Rough figures, taken from calculations and perturbed at random

Calculations on the Be_B-Si_As complex in zinc-blende BAs with approximate HSE06 yield a binding energy, neutral complex from neutral partners of 0.23 eV. With approximate HSE06, we obtain for interstitial H next to a N_i interstitial in monoclinic HfO2 in P21/c (remark: H_i–N_i can rearrange into a lower defect; N_i can rearrange into a lower defect) a stabilization energy of the pair in H_i(+1) + N_i(+2) → H_i–N_i(+3) of 0.18 eV. Calculations on Ge on Ga's site next to interstitial O in β-Ga2O3 with approximate HSE06 yield a binding energy (positive if they attract) (Fermi level at mid-gap) of -0.27 eV. Calculations on F on O's site next to a vacancy of Ti in rutile TiO2 with approximate HSE06 (remark: sensitive to the host's soft mode; F_O–v_Ti can rearrange into a lower defect) yield a complex binding energy, F_O(+1) + v_Ti(-4) → F_O–v_Ti(-3) of 0.11 eV. Calculations on a single Si atom replacing As paired with the V_Ga defect at nearest-neighbour distance in zinc-blende GaAs in F-43m with approximate HSE06 (remark: Si_As–v_Ga(0) can rearrange into a lower defect; Si_As–v_Ga can rearrange into a lower defect; v_Ga can rearrange into a lower defect) yield a binding energy (positive if they attract) (between neutral defects) of 1.23 eV. Calculations on the O_F-F_i pair in CaF2 in Fm-3m with approximate HSE06 (remark: O_F–F_i(+2) has rearranged away from the named sites; the host may rearrange around O_F(+2)) yield a binding energy (attraction positive) for O_F(+2) + F_i(0) → O_F–F_i(+2) of 1.03 eV. Calculations on the S_Si-N_i complex in diamond cubic Si with approximate HSE06 yield a binding energy (positive if they attract) (S_Si(+1) + N_i(0) → S_Si–N_i(+1)) of 1.89 eV. Calculations on a single N atom replacing C immediately neighbouring the O-on-C substitution in cubic diamond (C) with approximate HSE06 yield a binding energy (positive if they attract) (Fermi level at the conduction band's bottom) of 3.25 eV.